Machine-learning estimates, not calculations

* film of monoclinic Pd$_5$B$_2$(100) on monoclinic ZrS$_3$(001): estimated r2SCAN+rVV10 (remark: this method failed a lab check: work of separation) work of separation 1.12 J m-2
* film of cubic Fe(110) on cubic ZnSe(110): estimated r2SCAN+rVV10 (remark: this method failed a lab check: work of separation) work of separation 1.78 J m-2
* film of bcc Cs(111) on hexagonal YCu$_5$(0001): estimated r2SCAN+rVV10 work of separation 0.86 J m-2
* film of hexagonal NbSe$_2$(0001) on cubic LaZn(111): estimated r2SCAN+rVV10 work of separation 2.06 J m-2
* F-43m BeSe(111)A on R-3m Sb2Te3(0001): estimated r2SCAN+rVV10 work of separation 0.3 J m-2
* I-4 Ni3P(110) on P42/mnm CrO2(110): estimated r2SCAN+rVV10 work of separation 1.62 J m-2
* film of monoclinic ScNbO$_4$(110) on cubic Cs$_2$TeCl$_6$(110): estimated r2SCAN+rVV10 work of separation 0.29 J m-2
* film of hexagonal Pd$_2$Ge(11$\bar{2}$1) on rutile IrO$_2$(100): estimated r2SCAN+rVV10 work of separation 1.96 J m-2
* film of cubic LaH$_2$(111) on cubic ZnS(111)A: estimated r2SCAN+rVV10 (remark: this method failed a lab check: work of separation) work of separation 1.18 J m-2
* film of orthorhombic LaYO$_3$(100) on tetragonal PbClF(001): estimated r2SCAN+rVV10 work of separation 0.65 J m-2
* film of CrB-type TaB(010) on hexagonal Ru$_7$B$_3$(10$\bar{1}$0): estimated r2SCAN+rVV10 work of separation 5.43 J m-2
* C2/m TaSb2(001) on Pm-3m MgPd(110): estimated r2SCAN+rVV10 work of separation 2.39 J m-2
* film of trigonal IrGe$_4$(0001) on TiO$_2$(101) (I4$_1$/amd): estimated r2SCAN+rVV10 (remark: this method failed a lab check: work of separation) work of separation 0.76 J m-2
* film of cubic Mg$_3$NF$_3$(100) on cubic TiNiSn(100): estimated r2SCAN+rVV10 work of separation 1.38 J m-2
* P-3m1 AgScSe2(10-10) on P4/nmm SrTiN2(001): estimated r2SCAN+rVV10 work of separation 0.63 J m-2
* film of tetragonal FePt(001) on SnSe(100) (Pnma): estimated r2SCAN+rVV10 (remark: this method failed a lab check: work of separation) work of separation 2 J m-2
* P-3m1 Ta2C(0001) on R-3 CaSnO3(01-12): estimated r2SCAN+rVV10 (remark: this method failed a lab check: work of separation) work of separation 2.8 J m-2
* film of cubic FeCo(110) on orthorhombic PdSi(111): estimated r2SCAN+rVV10 work of separation 3.93 J m-2
* film of C40 NbGe$_2$(0001) on β′-TaRu(110): estimated r2SCAN+rVV10 work of separation 4.23 J m-2
* P63/mmc PtSb(10-11) on P63/mmc PdTe(10-11): estimated r2SCAN+rVV10 work of separation 1.78 J m-2
* film of tetragonal Mo$_5$Si$_3$(101) on CsCl-type NdCd(111): estimated r2SCAN+rVV10 work of separation 3.08 J m-2
* film of rhombohedral Ni$_3$Se$_2$(10$\bar{1}$1) on tetragonal Ta$_2$Ni(110): estimated r2SCAN+rVV10 work of separation 3.61 J m-2
* film of tetragonal Mo$_5$Ge$_3$(100) on fcc Cu(111): estimated r2SCAN+rVV10 work of separation 2.32 J m-2
* Pm-3m YMg(100) on P-6m2 MoC(11-20): estimated r2SCAN+rVV10 work of separation 3.27 J m-2
* film of cubic Laves phase ZrW$_2$(110) on rhombohedral LiRhO$_2$(0001): estimated r2SCAN+rVV10 (remark: this method failed a lab check: work of separation) work of separation 1.86 J m-2
* film of cubic LiCl(100) on tetragonal BiOI(001): estimated r2SCAN+rVV10 work of separation 0.18 J m-2
* TiAl(101) in contact with NaCl(110): estimated r2SCAN+rVV10 (remark: this method failed a lab check: a work of adhesion's change between two substrates) work of separation 0.58 J m-2
* film of monoclinic NbSe$_3$(001) on C40 TaGe$_2$(10$\bar{1}$0): estimated r2SCAN+rVV10 work of separation 1.62 J m-2
* Fd-3m TiW(110) [bcc (110)] on F-43m GaP(110): estimated r2SCAN+rVV10 (remark: this method failed a lab check: work of separation) work of separation 2.84 J m-2
* film of cubic Fe(100) on tetragonal Sn(110): estimated r2SCAN+rVV10 work of separation 2.72 J m-2
* film of CsCl-type LiTl(111) on foordite SnNb$_2$O$_6$(100): estimated r2SCAN+rVV10 (remark: this method failed a lab check: work of separation) work of separation 1.36 J m-2
* film of cubic Pd$_3$Sn(110) on cubic Mo$_3$Si(110): estimated r2SCAN+rVV10 work of separation 4.55 J m-2